Formula, Symmetry, Functional, Elastic shear modulus [GPa]
orthorhombic lanthanum gold silicide LaAu4Si2, "Cmmm, No. 65", ML-r2SCAN, 37